Estimates from a network trained on simulations.

Compound; Theory; Remark; Static dielectric constant
amorphous Ti44Au28La19Zr9 oxide; ML-DFT-r2SCAN; a learned potential made the glass; 24.6
amorphous Zr65Nb21Lu14 oxide; ML-DFT-r2SCAN; a learned potential made the glass; 22.6
glassy Hf27.9Si7.9O49.4N14.8; ML-DFT-r2SCAN; a learned potential made the glass; 17.4
melt-quenched amorphous Si-Al-Zn-O (cation ratio Si:Al:Zn = 70:27:3); ML-DFT-r2SCAN; a learned potential made the glass; 4.69
amorphous Ti66Ge22Al12 oxide; ML-DFT-r2SCAN; a learned potential made the glass; 18.9
glassy Al22.5Hf16.3O50.8N10.4; ML-DFT-r2SCAN; a learned potential made the glass; 14.0
amorphous Hf50Ta23Y19Zr8 oxide; ML-DFT-r2SCAN; a learned potential made the glass; 19.8
amorphous C51B42N7 at 2.812 g/cm³; ML-DFT-r2SCAN; a learned potential made the glass; 13.8
glassy Si14.9Ta9.5Hf7.3O68.3; ML-DFT-r2SCAN; a learned potential made the glass; 8.9
amorphous Mo43Sr29Hf28 oxide; ML-DFT-r2SCAN; a learned potential made the glass; 13.3
amorphous Ga64Ba36 oxynitride with 32% N; ML-DFT-r2SCAN; a learned potential made the glass; 14.5
amorphous Au62Se15Al12Ti11 oxide; ML-DFT-r2SCAN; a learned potential made the glass; 13.1